Surrogate-model predictions for materials that may not exist (not calculations):

Calculations on CuAl (10-1) [C2/m]/AlInN₂ (110) [Pmc2₁] [wurtzite (10-10)] with ML-r2SCAN+rVV10 with HSE06 band edges (remark: this method failed a lab check) yield a Schottky barrier height for electrons of 0.3 eV.

With ML-r2SCAN+rVV10 with HSE06 band edges, we obtain for Hf (10-11) [P6₃/mmc]/CaAgP (10-10) [P-62m] (remark: this method failed a lab check) a Schottky barrier height for electrons of -0.1 eV.

With ML-r2SCAN+rVV10 with HSE06 band edges, we obtain for PrHg (110) [Pm-3m]/InGaP₂ (100) [P-4m2] [zincblende (110)] (remark: this method failed a lab check; 4f levels left out) a Schottky barrier height for electrons of 0.8 eV.

With ML-r2SCAN+rVV10 with HSE06 band edges, we obtain for I4/mcm Ir3Si(001) on Pnnm InS(100) (remark: this method failed a lab check) a Schottky barrier height for electrons of 0.2 eV.

With ML-r2SCAN+rVV10 with HSE06 band edges, we obtain for Ta (110) [Im-3m]/GdTaO₄ (010) [P2/c] (remark: this method failed a lab check; 4f levels left out) a Schottky barrier height for electrons of 1.1 eV.

With ML-r2SCAN+rVV10 with HSE06 band edges, we obtain for NbTe₂ (10-1) [C2/m]/Rb₂ZnCl₄ (001) [Pnma] (remark: this method failed a lab check) a Schottky barrier height for electrons of 3.5 eV.

Calculations on CoSi₂ (110) [Fm-3m]/Cu₂CdSnS₄ (103) [I-42m] with ML-r2SCAN+rVV10 with HSE06 band edges (remark: this method failed a lab check) yield a Schottky barrier height for electrons of 0.3 eV.

With ML-r2SCAN+rVV10 with HSE06 band edges, we obtain for P4/nmm CuMnAs(100) on Fm-3m LiH(100) (remark: this method failed a lab check) a Schottky barrier height for electrons of 1.4 eV.

Calculations on Zr₅Ge₃ (0001) [P6₃/mcm]/InGaN₂ (100) [Pmc2₁] [wurtzite (11-20)] with ML-r2SCAN+rVV10 with HSE06 band edges (remark: this method failed a lab check) yield a Schottky barrier height for electrons of -0.1 eV.

Calculations on Zr₅Te₄ (110) [I4/m]/GaN (110) [F-43m], fit 2 with ML-r2SCAN+rVV10 with HSE06 band edges (remark: this method failed a lab check) yield a Schottky barrier height for electrons of 0.7 eV.

Calculations on Co₂Si (100) [Pnma]/ZnGeO₃ (0001) [R-3] with ML-r2SCAN+rVV10 with HSE06 band edges (remark: this method failed a lab check) yield a Schottky barrier height for electrons of 0.8 eV.

With ML-r2SCAN+rVV10 with HSE06 band edges, we obtain for ScGe₂ (010) [Cmcm]/Ca₄Bi₂O (001) [I4/mmm] (remark: this method failed a lab check) a Schottky barrier height for electrons of 0.8 eV.